Machine-learning estimates, not calculations

IGZO (P2/m), zirconium-aluminum pair (Zr_Zn–Al_Ga), ordered mixed crystal
functional: estimated HSE06
E_bind (Al_Ga^0 + Zr_Zn^2+ ⇌ (Al_Ga–Zr_Zn)^2+, positive = bound): 0.07 eV

indium phosphide, nitrogen-molybdenum pair (N_P–Mo_In)
functional: surrogate HSE06
E_bind (neutral defects, positive = bound): 0.4 eV

bixbyite indium(III) oxide (Ia-3), manganese-tungsten pair (Mn_i–W_In)
functional: ML-HSE06
E_bind (W_In^3+ + Mn_i^+ ⇌ (W_In–Mn_i)^4+, positive = bound): -0.92 eV

alpha-SnO (P4/nmm), Na on Sn's site next to interstitial Cr
functional: surrogate HSE06
E_bind (Na_Sn^- + Cr_i^2+ ⇌ (Na_Sn–Cr_i)^+, positive = bound): 0.94 eV

bromellite (beryllium oxide), cobalt-hafnium pair (Co_i–Hf_Be)
functional: ML-predicted HSE06
E_bind (Hf_Be^+ + Co_i^+ ⇌ (Hf_Be–Co_i)^2+, positive = bound): 0.1 eV

monoclinic zirconium dioxide (P2_1/c), lithium-silicon pair (Li_i–Si_Zr)
functional: surrogate HSE06
E_bind (Si_Zr^0 + Li_i^+ ⇌ (Si_Zr–Li_i)^+, positive = bound): 0.8 eV

bixbyite scandium oxide, Al substitutional on Sc paired with a Na substitutional on Sc
functional: ML-HSE06
E_bind (Al_Sc^+ + Na_Sc^0 ⇌ (Al_Sc–Na_Sc)^+, positive = bound): 0.89 eV

aluminum nitride, tellurium-gallium pair (Te_N–Ga_Al)
functional: ML-predicted HSE06
E_bind (Ga_Al^0 + Te_N^0 ⇌ (Ga_Al–Te_N)^0, positive = bound): 0.43 eV

zircon-type hafnium silicate, vacancy-manganese pair (V_O–Mn_Hf)
functional: estimated HSE06
E_bind (Fermi energy at the valence band edge, positive = bound): -1.07 eV

quartz (silica) (P3_221), oxygen-tellurium pair (O_i–Te_O)
functional: ML-predicted HSE06
E_bind (Fermi energy at the conduction band edge, positive = bound): 0.99 eV

beta-Si3N4 (P63/m), P on Si's site next to Sr on Si's site
functional: surrogate HSE06
E_bind (P_Si^+ + Sr_Si^- ⇌ (P_Si–Sr_Si)^0, positive = bound): 1.34 eV

gallium arsenide, zirconium-tantalum pair (Zr_Ga–Ta_Ga)
functional: ML-estimated HSE06
E_bind (Fermi energy at mid-gap, positive = bound): -0.1 eV

rhombohedral LaAlO3 (R-3c), Fe on Al's site next to Y on Al's site
functional: surrogate HSE06
E_bind (Fe_Al^- + Y_Al^0 ⇌ (Fe_Al–Y_Al)^-, positive = bound): 0.11 eV

beta-gallium(III) oxide (C2/m), vacancy-molybdenum pair (V_Ga–Mo_Ga)
functional: ML-predicted HSE06
E_bind (Mo_Ga^+ + V_Ga^2- ⇌ (Mo_Ga–V_Ga)^-, positive = bound): 2.31 eV

silicon, iron-palladium pair (Fe_i–Pd_Si)
functional: estimated HSE06
E_bind (neutral defects, positive = bound): 0.98 eV

4H-silicon carbide (P6_3mc), chromium-aluminum pair (Cr_i–Al_Si)
functional: ML-HSE06
E_bind (neutral defects, positive = bound): 3.14 eV

cubic diamond (carbon), copper-copper pair (Cu_i–Cu_C)
functional: ML-estimated HSE06
E_bind (Cu_C^2- + Cu_i^0 ⇌ (Cu_C–Cu_i)^2-, positive = bound): 3.66 eV

MgO (Fm-3m), Na on Mg's site next to interstitial Cl
functional: ML-predicted HSE06
E_bind (Na_Mg^0 + Cl_i^+ ⇌ (Na_Mg–Cl_i)^+, positive = bound): 0.69 eV

zinc oxide, arsenic-silver pair (As_O–Ag_Zn)
functional: ML-HSE06
E_bind (Ag_Zn^+ + As_O^3+ ⇌ (Ag_Zn–As_O)^4+, positive = bound): 2.61 eV

CaF2 (Fm-3m), Cd on Ca's site next to P on F's site
functional: estimated HSE06
E_bind (Cd_Ca^0 + P_F^- ⇌ (Cd_Ca–P_F)^-, positive = bound): 1.21 eV

2H-molybdenum disulphide (P6_3/mmc), phosphorus-manganese pair (P_S–Mn_Mo)
functional: ML-HSE06
E_bind (Fermi energy at mid-gap, positive = bound): 0.38 eV

wurtzite GaN (P63mc), Hf on Ga's site next to In on Ga's site
functional: ML-estimated HSE06
E_bind (Hf_Ga^+ + In_Ga^0 ⇌ (Hf_Ga–In_Ga)^+, positive = bound): 0.02 eV

baddeleyite-type hafnia, sodium-indium pair (Na_i–In_Hf)
functional: estimated HSE06
E_bind (Fermi energy at the conduction band edge, positive = bound): 0.39 eV

zinc-blende ZnS, silicon-silver pair (Si_Zn–Ag_Zn)
functional: estimated HSE06
E_bind (Ag_Zn^- + Si_Zn^0 ⇌ (Ag_Zn–Si_Zn)^-, positive = bound): 0.32 eV

zinc-blende Si0.5Ge0.5, oxygen-cobalt pair (O_i–Co_i), ordered mixed crystal
functional: estimated HSE06
E_bind (neutral defects, positive = bound): 0.37 eV

zinc-blende boron nitride, lithium-calcium pair (Li_i–Ca_B)
functional: estimated HSE06
E_bind (Ca_B^- + Li_i^+ ⇌ (Ca_B–Li_i)^0, positive = bound): 1.63 eV

α-aluminum oxide (R-3c), aluminum-iron pair (Al_i–Fe_Al)
functional: surrogate HSE06
E_bind (Fe_Al^- + Al_i^- ⇌ (Fe_Al–Al_i)^2-, positive = bound): 2.82 eV

tetragonal rutile tin dioxide, strontium-calcium pair (Sr_Sn–Ca_Sn)
functional: ML-estimated HSE06
E_bind (Ca_Sn^0 + Sr_Sn^0 ⇌ (Ca_Sn–Sr_Sn)^0, positive = bound): 1.92 eV

tungstenite (tungsten disulfide) (P6_3/mmc), vanadium interstitial next to oxygen on the sulfur site
functional: ML-HSE06
E_bind (neutral defects, positive = bound): 0.19 eV

hexagonal lanthana, sulfur-nitrogen pair (S_O–N_O)
functional: estimated HSE06
E_bind (N_O^3+ + S_O^4+ ⇌ (N_O–S_O)^7+, positive = bound): 0.77 eV

ordered Hf0.5Zr0.5O2 (Pc), titanium-beryllium pair (Ti_Hf–Be_Hf), ordered mixed crystal
functional: ML-predicted HSE06
E_bind (neutral defects, positive = bound): 0.47 eV

Si2N2O (Cmc21), N on O's site next to a vacancy of N
functional: estimated HSE06
E_bind (N_O^0 + V_N^+ ⇌ (N_O–V_N)^+, positive = bound): 0.4 eV